* LaRu₂ contact to InP(100): ML-r²SCAN with HSE06 band edges (remark: this method failed a lab check) hole barrier 1.26 eV
* La₄Rh₃ contact to 6H-SiC(0001): ML-r²SCAN with HSE06 band edges (remark: this method failed a lab check) hole barrier 2.02 eV
* YPt₃ contact to BeTe(001): ML-r²SCAN with HSE06 band edges (remark: this method failed a lab check) hole barrier 0.63 eV
* MgRh on AlN(000-1): ML-r²SCAN with HSE06 band edges (remark: this method failed a lab check) hole barrier 2.74 eV
* TaV₂ contact to 6H-SiC(0001̄): ML-r²SCAN with HSE06 band edges (remark: this method failed a lab check) hole barrier 1.93 eV
* AuZn on β-Ga2O3(-201): ML-r²SCAN with HSE06 band edges (remark: this method failed a lab check) hole barrier 3.68 eV
* NbIr contact to F-terminated diamond(100): ML-r²SCAN with HSE06 band edges (remark: this method failed a lab check) hole barrier 4.37 eV
* VPt₃ contact to F-terminated diamond(111): ML-r²SCAN with HSE06 band edges (remark: this method failed a lab check) hole barrier 4.18 eV
* RuZn₃ contact to AlSb(001): ML-r²SCAN with HSE06 band edges (remark: this method failed a lab check) hole barrier 0.59 eV
* Pd2B on 4H-SiC(0001): ML-r²SCAN with HSE06 band edges (remark: this method failed a lab check) hole barrier 1.61 eV
* Nb6C5 on SiGe(001): ML-r²SCAN with HSE06 band edges (remark: this method failed a lab check) hole barrier 0.46 eV
* NiSb contact to Si(111): ML-r²SCAN with HSE06 band edges (remark: this method failed a lab check) hole barrier 0.53 eV